Predictions of a model fitted to DFT:

Within ML-r2SCAN, MgAu2ZnGa (P3m1) is found to have a reflectivity (550 nm) of 58 %. Zr6ZnBi2 (P-62m) was studied in ML-r2SCAN, where its L* (CIELAB colour) equals 75. Within ML-r2SCAN, MnNi8Ge4Sb3 (R-3m) is found to have a L* (CIELAB colour) of 78. Within ML-r2SCAN+rVV10, rhodium monotelluride (RhTe) (P4/nmm) is found to have a stiffness coefficient c66 of 54 GPa.